Output of a DFT surrogate for real and hypothetical materials

Within ML-DFT-HSE06, GaCrF5 (space group Immm) is found to have a predicted electronic band gap of 3.8 eV.
Within ML-DFT-r2SCAN, Sc3PdO (space group Pnma) is found to have a bare plasma frequency ωpl of 2.2 eV.
Within ML-DFT-r2SCAN, Tb4Hf2Ge2S7O7 (space group R32) is found to have a me* of 1.2 mₑ.
The (023) surface of Fe13Hf2 (space group P-1) was studied in ML-DFT-r2SCAN, where its surface energy per unit area equals 2.5 J m⁻².
Within ML-DFT-r2SCAN, the Y3Zr/amorphous Al2O3 interface, interfacial oxygen 7 nm⁻² (remark: a learned potential made the glass) is found to have a W_sep (unrelaxed) of 2.9 J m⁻².
Na2Cr4Cd2SeO12 (space group Cmce) (temperature: 300 K) was studied in ML-DFT-r2SCAN, where its phonon thermal conductivity of the isotopically pure crystal equals 2.3 W/(m·K).
the ZrSr/amorphous Al2O3 interface was studied in ML-DFT-r2SCAN (remark: a learned potential made the glass), where its W_sep (unrelaxed) equals 2.5 J m⁻².
Within ML-DFT-r2SCAN, CaYIr2Ge4 (space group Immm) is found to have a predicted electronic band gap of 0.0 eV.
Within ML-DFT-r2SCAN, Ru-doped Ni at 450 K is found to have a free energy change per solute atom on segregation from the bulk to grain boundaries of -0.2 eV.
Within ML-r²SCAN+rVV10, W3Ge4 (space group I4/mmm) is found to have a modulus of rigidity (G) of 153 GPa.
SmCo3B2(10-14) surface (space group P6/mmm) was studied in ML-DFT-r2SCAN, where its O adsorption energy (r2SCAN) equals -2.1 eV.
Within ML-r²SCAN+rVV10, an isolated Si solute atom in Sb (space group R-3m) is found to have a heat of solution ΔH_sol from the pure element of 0.7 eV.
Within ML-r²SCAN+rVV10, a-Zn48Si17Te35 (remark: a learned potential made the glass) is found to have a Young's modulus (Y) of 46 GPa.
An interstitial Mg atom in InSiTe3 (space group P-31m) was studied in an ML model of the study of a defect (r²SCAN+rVV10, against HSE06's band edges) (remark: further charges may be stable), where its formation energy of the defect with the Fermi level at mid-gap, under growth conditions that favour it equals 0.5 eV.
Within ML-r²SCAN+rVV10 with HSE06 band edges, substitutional F on the Se site in SrPb4Se5 (space group Immm) (remark: further charges may be stable) is found to have a charge-state transition level (0/+) referenced to the VBM of 1.2 eV.
Within ML-DD-r²SCANH with spin-orbit coupling, TlGe3Se5 (space group P21/c) is found to have a predicted electronic band gap of 2.0 eV.